ML estimates for materials that may not exist:

| compound | space group | case | theory | remark | result |
|---|---|---|---|---|---|
| Au dissolved in Pt at 450 K | - | - | ML-r2SCAN | - | ΔG_seg at grain boundaries -0.2 eV |
| Sb6Se7Sr12Zr2 | Cmcm | - | ML-r2SCAN | - | G 24 GPa |
| a-Sb33Se33Si18Ge16 | - | - | ML-r2SCAN+D3 | a learned potential made the glass | estimated bandgap without tail states 1.2 eV |
| lead carbonate | Pnma | N_O, at the allowed chemical potentials that minimize its formation energy | ML-r2SCAN with HSE06 band edges | further charges may be stable | energy of defect formation with the Fermi level at the gap centre 2.3 eV |
| HfRh2S14Y7 | P-1 | - | ML-r2SCAN | - | estimated VBM–CBM gap 0.1 eV |
| Ge2O12PdRuTi2 | Imma | - | ML-r2SCAN | - | formation energy -2.0 eV/atom |
| barium orthostannate | I4/mmm | - | ML-r2SCAN | without LO-TO splitting | maximum zone-center phonon frequency (no LO-TO splitting) 598 1/cm |
| Au2Ca | Imma | - | ML-PBEsol+SOC | - | resistivity ρ at 300 K 13 micro-ohm cm |